Task: estimate the ML-r²SCAN result for the cobalt palladium germanide Co3PdGe12 (space group R-3).
Answer: spin polarisation of the current 20 %

Task: estimate the ML-r²SCAN result for TiCuP (space group Ima2).
Answer: spin polarisation of the current -7 %

Task: estimate the ML-r²SCAN result for Li2FeSn3Se8 (space group R-3m).
Answer: spin polarisation of the current 0 %

Q: What does ML-r²SCAN give for intermetallic La24Al4FeOs3 (space group Pm)?
A: The spin polarisation of the current is 2 %.